Estimated by a model fitted to DFT

{"compound": "MgO", "space_group": "Fm-3m", "system": "Cr_i interstitial beside a fluorine atom occupying an oxygen site", "method": "estimated HSE06", "remark": "shallow levels aren't counted", "thermodynamic +3/+2 level above the valence band [eV]": 2.61}
{"compound": "HfZrO4", "space_group": "Pc", "system": "N on O's site next to interstitial Fe, an ordered alloy", "method": "surrogate HSE06", "remark": "shallow levels aren't counted", "ε(-1/-3) referenced to the valence band edge [eV]": 5.4}
{"compound": "diamond cubic Si", "space_group": "Fd-3m", "system": "P on Si's site next to vanadium (V, which isn't a vacancy) on Si's site", "method": "estimated HSE06", "remark": "shallow levels aren't counted", "(0/+) donor level below the conduction band [eV]": 0.71}
{"compound": "wurtzite AlN", "system": "Al vacancy adjacent to one Na atom in place of a host Al atom", "method": "ML-predicted HSE06", "remark": "shallow levels aren't counted", "+1/0 thermodynamic level (from VBM) [eV]": 1.22}